* yttrium in rhodium at 900 K: ML-r2SCAN meta-GGA free energy of segregation to grain boundaries -1.2 eV